# Learned estimates of DFT results for known or invented materials (not simulated directly)

When Ru3H (space group P-3m1, trigonal) is calculated with ML-r²SCAN, the zero point energy is 65.2 meV/atom.
When Sr2CaGa2Se6O18 (space group P-1, triclinic) is calculated with ML-r²SCAN, the zero point energy is 65.6 meV/atom.
We ran ML-r²SCAN on LuWO4Br (space group P-1, triclinic) and found that its zero point energy is 60.1 meV/atom.
We ran ML-r²SCAN on Sr6BiO8 (space group Fm-3m, cubic) and found that its zero point energy is 41.2 meV/atom.
When ZrHf6N8 (space group Fm-3m) is calculated with ML-r²SCAN, the zero point energy is 64.2 meV/atom.
We ran ML-r2SCAN+rVV10 on GdAsSe4 (space group P2/m, monoclinic) and found that its zero point energy is 24.1 meV/atom.
When PdZn (space group P4/mmm, tetragonal) is calculated with ML-r²SCAN, the zero point energy is 27.1 meV/atom.
When Cd(OH)Br (space group P212121) is calculated with ML-r²SCAN, the zero point energy is 102 meV/atom.
When CaAlNbO5 (space group Cc, monoclinic) is calculated with ML-r²SCAN, the zero point energy is 73.4 meV/atom.
We ran ML-r²SCAN on Eu2Ge2IrPt (space group P-42m, tetragonal) and found that its zero point energy is 22.7 meV/atom.
We ran ML-r²SCAN on Zr7SiN8 (space group P4/mmm, tetragonal) and found that its zero point energy is 63.2 meV/atom.
We ran ML-r²SCAN on Mn2Al6Ga3NiO3 (space group Pm-3m, cubic) and found that its zero point energy is 50.5 meV/atom.
When ZrNiGe (space group Pnma, orthorhombic) is calculated with ML-r²SCAN, the zero point energy is 34.4 meV/atom.
When AgAlGeSe4 (space group I-4) is calculated with ML-r²SCAN, the zero point energy is 30.7 meV/atom.
We ran ML-r2SCAN+rVV10 on ordered KGa0.5Al0.5Te2 (space group I-42m, tetragonal) and found that its zero point energy is 24.0 meV/atom.
When Ba6TaBi8 (space group Fm-3m, cubic) is calculated with ML-r²SCAN, the zero point energy is 13.5 meV/atom.
We ran ML-r²SCAN on Sr9O2F14 (space group P-3, trigonal) and found that its zero point energy is 40.2 meV/atom.
We ran ML-r²SCAN on half-Heusler YNiSb and found that its zero point energy is 27.9 meV/atom.
We ran ML-r²SCAN on La9Ag3Ge2F24 (space group R-3, rhombohedral) and found that its zero point energy is 35.8 meV/atom.
When Li2O2 (space group P-62m, hexagonal) is calculated with ML-r²SCAN, the zero point energy is 74.6 meV/atom.
We ran ML-r²SCAN on La2BaS4 (space group I-42d, tetragonal) and found that its zero point energy is 30.0 meV/atom.
We ran ML-r²SCAN on MoN2 (space group Cmc21) and found that its zero point energy is 97 meV/atom.
We ran ML-r²SCAN on Pd3PS4 (space group P1, triclinic) and found that its zero point energy is 43.9 meV/atom.
When ErBiS3 (space group Pmc21) is calculated with ML-r²SCAN, the zero point energy is 31.2 meV/atom.
We ran ML-r2SCAN+rVV10 on CaSrCdN2 (space group Cmc21) and found that its zero point energy is 45.1 meV/atom.
We ran ML-r2SCAN+U on TiV2YO6 (space group R3, rhombohedral) and found that its zero point energy is 66.6 meV/atom.
When Cs8KAl4Tl3F24 (space group Pc, monoclinic) is calculated with ML-r2SCAN+U, the zero point energy is 41.8 meV/atom.
When CrMnFe4O8 (space group F-43m, cubic) is calculated with ML-r2SCAN+U, the zero point energy is 65.5 meV/atom.
We ran ML-r²SCAN on AlGaAg3Pd3 (space group Cmcm) and found that its zero point energy is 26.0 meV/atom.
When MnZnSeO (space group P3m1, trigonal) is calculated with ML-r²SCAN, the zero point energy is 40.2 meV/atom.
When SnInBS4 (space group P21, monoclinic) is calculated with ML-r2SCAN+rVV10, the zero point energy is 47.5 meV/atom.
When H8C12O3 (space group P-4, tetragonal) is calculated with ML-r2SCAN+rVV10, the zero point energy is 204 meV/atom.